# Estimates from a network trained on simulations for real and hypothetical materials

Formula; Space group; Theory; Remark; Result
Mg3Zn2C; Cmmm, #65; ML-DFT-r2SCAN; -; estimated band gap 0.00 eV
amorphous Si0.8Al0.2O1.9 on Ge; -; ML-r2SCAN with hybrid band edges; "a learned potential made the glass; this method failed a lab check"; electron barrier 4.38 eV
a-Si24B14.7O44.2N17.2; -; ML-r2SCAN+rVV10; a learned potential made the glass; Young's modulus 81 GPa
Bi2WO6; Aea2, #41; ML-DFT-HSE06; -; static permittivity 47.5